# Properties predicted by machine learning for known or invented materials

Within ML-r2SCAN+rVV10 with HSE06 band edges, Cu(111) on a B3Ga(110) (P-4m2) [diamond structure (100)] substrate (remark: this method failed a lab check) is found to have an electron barrier of 1.0 eV. Within ML-r2SCAN+rVV10 with HSE06 band edges, NbSe2(0001) on a CuGaTe2(103) substrate (remark: this method failed a lab check) is found to have an electron barrier of 1.0 eV. Within ML-r2SCAN+rVV10 with HSE06 band edges, VNi3(001) on a Mg4Ta2O9(0001) substrate, coincidence cell 2 (remark: this method failed a lab check) is found to have an electron barrier of 1.2 eV. Within ML-r2SCAN+rVV10 with HSE06 band edges, Pd(111) on a BeSe(110) substrate, coincidence cell 2 (remark: this method failed a lab check) is found to have an electron barrier of 1.7 eV. Within ML-r2SCAN+rVV10 with HSE06 band edges, CuMnAs(100) on a Sr4As2O(001) substrate (remark: this method failed a lab check) is found to have an electron barrier of 0.7 eV. Ga(111) on a ZnSe2(100) substrate, coincidence cell 2 was studied in ML-r2SCAN+rVV10 with HSE06 band edges (remark: this method failed a lab check), where its electron barrier equals 1.3 eV. Within ML-r2SCAN+rVV10 with HSE06 band edges, PtSe2(0001) on a LiZnP(110) substrate (remark: this method failed a lab check) is found to have an electron barrier of 1.5 eV. Ti(10-11) on a Ga3PO7(11-20) substrate was studied in ML-r2SCAN+rVV10 with HSE06 band edges (remark: this method failed a lab check), where its electron barrier equals 0.6 eV.